Estimates, from a fitted model

Columns: ML-estimated E_g [eV]; ML-estimated formation energy [eV/atom]; ML-estimated high-frequency dielectric constant
FeBi2Se2Br4 is 1.4 -0.59 7.1
Fe(ClO3)2 is 3.1 -0.37 3.19
Al0.64Sc0.0078In0.1222Ga0.23N is 4.2 -1.2 4.57
LiAl6GaTe9S2 is 2.1 -0.77 6.2
Cu3Sb0.5Ge0.5Se4 is 0.59 -0.25 11.1
ScLa7O12 is 5.4 -3.8 4.02
SrSe2O7 is 4.6 -1.4 2.81
GdI2.3Cl0.7O9 is 4.7 -0.9 3.76
SrCuBr2 is 3.6 -1.6 3.67
Cd0.2Ga0.95Sb0.8Te0.05 is 0.61 -0.18 14.8
PrNO3 is 3.4 -2.0 3.49
Ni1.51Mg0.49GeO4 is 3.9 -1.9 3.72
As0.18P0.82 is 0.17 -0.04 10.9
Ag2CdSn0.98Pt0.02S4 is 1.8 -0.43 6.1
NiCrSe4 (C2/m, #12) is 0.29 -0.47 15.4
MgCs4F0.05N1.95O8 is 4.7 -1.5 2.56